{"compound": "Y7Hf5Sc7Sn2", "space_group": "Pmmm", "system": "(100) surface", "method": "ML-r2SCAN+rVV10", "surface formation energy [J/m²]": 1.35}
{"compound": "Nb₂AuB₂", "space_group": "Cmmm, orthorhombic", "system": "(0 0 1) facet", "method": "ML-r²SCAN", "surface formation energy [J/m²]": 1.82}
{"compound": "Tl3HoHf4O14", "space_group": "R-3m", "system": "(01-18) surface", "method": "ML-r²SCAN", "surface formation energy [J/m²]": 1.17}
{"compound": "AlNbB₂", "space_group": "Pmc2₁, orthorhombic", "system": "(0 2 1) facet", "method": "ML-GGA-PBEsol", "surface formation energy [J/m²]": 2.51}
{"compound": "LiSr₇W₁₆O₄₈", "space_group": "P1, triclinic", "system": "(2 0 1) facet", "method": "ML-r²SCAN", "surface formation energy [J/m²]": 0.73}
{"compound": "Sr₅Al₂Bi₆", "space_group": "Pbam, orthorhombic", "system": "(0 1 0) facet", "method": "ML-r2SCAN+rVV10", "surface formation energy [J/m²]": 0.66}
{"compound": "Ga₄SiC₄", "space_group": "Pnma, orthorhombic", "system": "(1 0 1) facet", "method": "ML-r2SCAN+rVV10", "surface formation energy [J/m²]": 1.67}
{"compound": "La₄Si₃", "space_group": "I-43d, cubic", "system": "(1 1 0) facet", "method": "ML-r²SCAN", "surface formation energy [J/m²]": 1.01}
{"compound": "La₂Pt₃Hf₅", "space_group": "Ibam, orthorhombic", "system": "(1 0 1) facet", "method": "ML-r²SCAN", "surface formation energy [J/m²]": 1.47}
{"compound": "BiSnSbS₆", "space_group": "P-31c, trigonal", "system": "(10-12) facet", "method": "ML-r²SCAN", "surface formation energy [J/m²]": 0.23}
{"compound": "Ba₂MgIn₂O₆", "space_group": "I4/mmm, tetragonal", "system": "(1 0 1) facet", "method": "ML-r²SCAN", "surface formation energy [J/m²]": 0.83}
{"compound": "CaInSb₃Te₇", "space_group": "P3m1, trigonal", "system": "(0001) facet", "method": "ML-r2SCAN+rVV10", "surface formation energy [J/m²]": 0.14}
{"compound": "ZnSc₂CrO₆", "space_group": "Pmc2₁, orthorhombic", "system": "(0 0 1) facet", "method": "ML-r2SCAN+U+rVV10", "surface formation energy [J/m²]": 1.37}
{"compound": "Hf₈CN₄", "space_group": "R-3m, rhombohedral", "system": "(10-17) facet", "method": "ML-r²SCAN", "surface formation energy [J/m²]": 2.14}
{"compound": "Li2CuAl", "space_group": "Pmmm", "system": "(100) surface", "method": "ML-GGA-PBEsol", "surface formation energy [J/m²]": 0.81}
{"compound": "Ti3SiN", "space_group": "Cmcm", "system": "(001) surface", "method": "ML-r²SCAN", "surface formation energy [J/m²]": 2.42}